Rough figures, taken from calculations and perturbed at random.

Method: approximate r²SCAN; property: energy of segregation from the silicon interior to the interface; structure: tin occupying Ge or Si lattice sites at the interface of germanium on (111)-oriented silicon (impurity sheet density 0.65×10¹⁴ cm⁻²); value: about 0.00 eV.
For Br as an interstitial at the interface of Si0.75Ge0.25 on Si(110) (0.6×10¹⁴ per cm²) (remark: another sort of site lies lower; the alloy is an ordered stand-in), the energy of segregation from the silicon interior to the interface at the approximate r²SCAN level of theory is -0.2 eV.
With exchange and correlation described by approximate r²SCAN, the energy of segregation from the silicon interior to the interface for the Si0.5Ge0.5/Si(111) heterojunction with As on an interfacial Ge or Si site (impurity sheet density 0.65×10¹⁴ cm⁻²) (remark: the alloy is an ordered stand-in) is about 0.0 eV.
In the approximate r²SCAN description of Mn substituting for Al or Ga at the Al0.5Ga0.5As/GaAs(001) interface (impurity sheet density 1.56×10¹⁴ cm⁻²), the impurity segregation energy (interface minus bulk GaAs) is about 0.03 eV.
If you need the energy of segregation from the silicon interior to the interface for an interstitial Li atom at the GaP-on-Si(001) interface (impurity sheet density 0.84×10¹⁴ cm⁻²), approximate r²SCAN gives about -0.1 eV.
Applied to an interstitial Cu atom at the GaAs-on-Ge(110) interface (impurity sheet density 1.46×10¹⁴ cm⁻²) (remark: another sort of site lies lower), approximate r²SCAN gives the energy of segregation from the germanium interior to the interface as -0.11 eV.
As for C substituting for As or P at the In0.5Ga0.5As/InP(001) interface (impurity sheet density 1.43×10¹⁴ cm⁻²), the impurity segregation energy (interface minus bulk In0.5Ga0.5As) with approximate r²SCAN comes out at 0.08 eV.
What does approximate HSE give for the impurity segregation energy (interface minus bulk In0.25Ga0.75As) of Mg substituting for Ga or In at the In0.25Ga0.75As/GaAs(001) interface (impurity sheet density 1.56×10¹⁴ cm⁻²)? 0.0 eV.
For an interfacial Fe impurity occupying the Al, Ga or In site in the In0.5Al0.5P-on-In0.5Ga0.5P(001) heterostructure (impurity sheet density 1.55×10¹⁴ cm⁻²), we find the approximate r²SCAN impurity segregation energy (interface minus bulk In0.5Al0.5P) to be 0.0 eV.
